Estimated by a model fitted to DFT

BN (space group F-43m), Cd on the B site paired with a B vacancy in the -4 charge state, zinc-blende
functional: estimated r2SCAN
long-range migration barrier: 3.23 eV

Cu2O (space group Pn-3m), nearest-neighbour pair of the Si_Cu substitutional defect and the Zn_Cu substitutional defect
functional: ML-estimated HSE06
complex binding energy for total charge 0: 0.67 eV

HfZrO4 (space group Pc), Fe migration by the interstitial mechanism, ordered ferroelectric, charge 0
functional: estimated r2SCAN
migration barrier: 1.46 eV

HfO2 (space group Pca21, No. 29), pair made of aluminum at the hafnium position and the vanadium interstitial
functional: ML-predicted HSE
remark: shallow levels aren't counted
transition level above valence band (+2/+1): 2.99 eV

silicon, K interstitial with the Cl_i defect as its nearest neighbour
functional: ML-HSE06
remark: shallow levels aren't counted
+1/0 level relative to the VBM: 0.91 eV

monoclinic ZrO2, As_Zr-Cd_Zr pair
functional: estimated HSE06
complex binding energy for total charge +1: 0.6 eV

α-Al2O3 (space group R-3c), Ni_i defect and Ga at a site normally held by Al on neighbouring sites
functional: ML-HSE06
fixed-charge binding energy (q = 0): 0.32 eV

zinc-blende GaAs, nearest-neighbour pair of Hf substituting for Ga and the Ca_Ga substitutional defect
functional: ML-estimated HSE06
stabilization energy of the pair in Ca_Ga(-1) + Hf_Ga(+1) → Ca_Ga–Hf_Ga(0): 0.31 eV

rutile SnO2, Sb_Sn substitution beside copper substituting for tin
functional: ML-HSE06
remark: shallow levels aren't counted
0/-1 level, VBM-referenced: 1.16 eV

4H-SiC, 1NN complex of a vacant C site with Au substituting for C
functional: surrogate HSE06
complex binding energy for total charge -1: 2.84 eV

GaN, substitutional K on the Ga sublattice diffusing with a Ga vacancy, q = -5, wurtzite
functional: ML-predicted r2SCAN
migration barrier: 2.47 eV

alpha-quartz GeO2, complex of an extra Co atom between lattice sites and one Ni atom in an interstitial position at nearest-neighbour separation
functional: surrogate HSE06
remark: shallow levels aren't counted
energy of the +1/-1 transition above the valence band top: 4.98 eV